Properties predicted by machine learning for real and hypothetical materials:

Compound, Method, Remark, Result
InAs/Cd0.1875Mg0.8125S on GaSb(001), ML-HSE06+SOC, this method failed a lab check, CBO (Cd₀.₁₈₇₅Mg₀.₈₁₂₅S relative to InAs) 1.15 eV
"interface of Hg₀.₀₆₂₅Zn₀.₀₆₂₅Mg₀.₈₇₅Te with CdTe, (001) orientation, at the in-plane lattice constant of MgTe", ML-HSE06+SOC, this method failed a lab check, CBO (CdTe relative to Hg₀.₀₆₂₅Zn₀.₀₆₂₅Mg₀.₈₇₅Te) -0.77 eV
"interface of InAlP (87.5% In) with Cd₀.₈₇₅Mg₀.₁₂₅S₀.₈₁₂₅Se₀.₁₈₇₅, (001) orientation, at the in-plane lattice constant of ZnTe", ML-HSE06+SOC, this method failed a lab check, CBO (Cd₀.₈₇₅Mg₀.₁₂₅S₀.₈₁₂₅Se₀.₁₈₇₅ relative to In₀.₈₇₅Al₀.₁₂₅P) -0.15 eV
"interface of In₀.₂₅Ga₀.₇₅As₀.₆₂₅P₀.₃₇₅ with GaAsP (37.5% P), (110) orientation, at the in-plane lattice constant of Al₀.₅Ga₀.₅P", ML-HSE06+SOC, this method failed a lab check, CBO (GaAs₀.₆₂₅P₀.₃₇₅ relative to In₀.₂₅Ga₀.₇₅As₀.₆₂₅P₀.₃₇₅) 0.25 eV
"interface of InGaP (50% In) with AlGaP (31.25% Al), (001) orientation, at the in-plane lattice constant of GaAs", ML-HSE06+SOC, this method failed a lab check, CBO (Al₀.₃₁₂₅Ga₀.₆₈₇₅P relative to In₀.₅Ga₀.₅P) -0.21 eV
"interface of GaAs with Al₀.₆₂₅Ga₀.₃₇₅As₀.₅₆₂₅Sb₀.₄₃₇₅, (110) orientation, at the in-plane lattice constant of Al₀.₁₂₅Ga₀.₈₇₅P", ML-HSE06+SOC, this method failed a lab check, CBO (Al₀.₆₂₅Ga₀.₃₇₅As₀.₅₆₂₅Sb₀.₄₃₇₅ relative to GaAs) -0.37 eV
"interface of GaAsSb (81.25% Sb) with InAlP (62.5% In), (001) orientation, at the in-plane lattice constant of InAs", ML-HSE06+SOC, this method failed a lab check, CBO (In₀.₆₂₅Al₀.₃₇₅P relative to GaAs₀.₁₈₇₅Sb₀.₈₁₂₅) 0.17 eV
Cd0.6875Mg0.3125Te/Hg0.6875Cd0.3125Te on CdTe(001), ML-HSE06+SOC, this method failed a lab check, CBO (Hg₀.₆₈₇₅Cd₀.₃₁₂₅Te relative to Cd₀.₆₈₇₅Mg₀.₃₁₂₅Te) -1.11 eV
"interface of AlAsP (93.75% P) with AlGaAs (37.5% Al), (110) orientation, at the in-plane lattice constant of GaAs", ML-HSE06+SOC, this method failed a lab check, CBO (Al₀.₃₇₅Ga₀.₆₂₅As relative to AlAs₀.₀₆₂₅P₀.₉₃₇₅) 0.51 eV
"interface of GaAsP (18.75% P) with Si, (001) orientation, at the in-plane lattice constant of In₀.₂₅Al₀.₇₅P", ML-HSE06+SOC, this method failed a lab check, CBO (Si relative to GaAs₀.₈₁₂₅P₀.₁₈₇₅) -0.70 eV
"interface of HgZnS (43.75% Hg) with GaAs, (001) orientation, at the in-plane lattice constant of GaAs", ML-HSE06+SOC, this method failed a lab check, CBO (GaAs relative to Hg₀.₄₃₇₅Zn₀.₅₆₂₅S) 0.63 eV
"interface of Si₀.₇₅Ge₀.₁₂₅Sn₀.₁₂₅ with Si₀.₇₁₈₇₅Ge₀.₁₅₆₂₅Sn₀.₁₂₅, (001) orientation, at the in-plane lattice constant of Ge₀.₉₆₈₇₅Sn₀.₀₃₁₂₅", ML-HSE06+SOC, this method failed a lab check, CBO (Si₀.₇₁₈₇₅Ge₀.₁₅₆₂₅Sn₀.₁₂₅ relative to Si₀.₇₅Ge₀.₁₂₅Sn₀.₁₂₅) 0.03 eV
Al0.4375Ga0.5625As/GaAs0.9375P0.0625 on GaAs(110), ML-HSE06+SOC, this method failed a lab check, CBO (GaAs₀.₉₃₇₅P₀.₀₆₂₅ relative to Al₀.₄₃₇₅Ga₀.₅₆₂₅As) -0.34 eV
"interface of ZnCdSe (18.75% Zn) with Hg₀.₁₂₅Zn₀.₈₇₅Se₀.₃₁₂₅Te₀.₆₈₇₅, (001) orientation, at the in-plane lattice constant of ZnS₀.₃₁₂₅Te₀.₆₈₇₅", ML-HSE06+SOC, this method failed a lab check, CBO (Hg₀.₁₂₅Zn₀.₈₇₅Se₀.₃₁₂₅Te₀.₆₈₇₅ relative to Zn₀.₁₈₇₅Cd₀.₈₁₂₅Se) 0.77 eV
"interface of ZnCdSe (50% Zn) with InGaAs (56.25% In), (001) orientation, at the in-plane lattice constant of InP", ML-HSE06+SOC, this method failed a lab check, CBO (In₀.₅₆₂₅Ga₀.₄₃₇₅As relative to Zn₀.₅Cd₀.₅Se) -0.28 eV
"interface of InGaSb (18.75% In) with InAlSb (37.5% In), (001) orientation, at the in-plane lattice constant of InP", ML-HSE06+SOC, this method failed a lab check, CBO (In₀.₃₇₅Al₀.₆₂₅Sb relative to In₀.₁₈₇₅Ga₀.₈₁₂₅Sb) 0.09 eV
"interface of AlP with In₀.₁₈₇₅Al₀.₃₁₂₅Ga₀.₅P, (001) orientation, at the in-plane lattice constant of Al₀.₆₂₅Ga₀.₃₇₅P", ML-HSE06+SOC, this method failed a lab check, CBO (In₀.₁₈₇₅Al₀.₃₁₂₅Ga₀.₅P relative to AlP) 0.37 eV
"interface of GaAsSb (50% Sb) with InAlP (68.75% In), (001) orientation, at the in-plane lattice constant of In₀.₇₅Al₀.₂₅As", ML-HSE06+SOC, this method failed a lab check, CBO (In₀.₆₈₇₅Al₀.₃₁₂₅P relative to GaAs₀.₅Sb₀.₅) 0.31 eV
"interface of InGaN (31.25% In) with AlGaN (56.25% Al), (0001) orientation, at the in-plane lattice constant of ZnO", ML-HSE06+SOC, this method failed a lab check, CBO (Al₀.₅₆₂₅Ga₀.₄₃₇₅N relative to In₀.₃₁₂₅Ga₀.₆₈₇₅N) 1.40 eV
"interface of InGaAs (62.5% In) with AlGaAs (68.75% Al), (001) orientation, at the in-plane lattice constant of InP", ML-HSE06+SOC, this method failed a lab check, CBO (Al₀.₆₈₇₅Ga₀.₃₁₂₅As relative to In₀.₆₂₅Ga₀.₃₇₅As) 0.80 eV
"interface of Hg₀.₂₅Zn₀.₇₅S₀.₁₈₇₅Se₀.₈₁₂₅ with GaAsP (6.25% P), (001) orientation, at the in-plane lattice constant of In₀.₈₂Al₀.₁₈As", ML-HSE06+SOC, this method failed a lab check, CBO (GaAs₀.₉₃₇₅P₀.₀₆₂₅ relative to Hg₀.₂₅Zn₀.₇₅S₀.₁₈₇₅Se₀.₈₁₂₅) 0.04 eV
"interface of InAlSb (56.25% In) with AlAsSb (87.5% Sb), (001) orientation, at the in-plane lattice constant of AlSb", ML-HSE06+SOC, this method failed a lab check, CBO (AlAs₀.₁₂₅Sb₀.₈₇₅ relative to In₀.₅₆₂₅Al₀.₄₃₇₅Sb) 0.08 eV
GaN/In0.125Al0.875N on In0.1875Al0.8125N(0001), ML-HSE06+SOC, this method failed a lab check, CBO (In₀.₁₂₅Al₀.₈₇₅N relative to GaN) 0.63 eV
"interface of InGaAs (75% In) with Hg₀.₄₃₇₅Zn₀.₂₅Cd₀.₁₂₅Mg₀.₁₈₇₅Se, (110) orientation, at the in-plane lattice constant of InP", ML-HSE06+SOC, this method failed a lab check, CBO (Hg₀.₄₃₇₅Zn₀.₂₅Cd₀.₁₂₅Mg₀.₁₈₇₅Se relative to In₀.₇₅Ga₀.₂₅As) -0.08 eV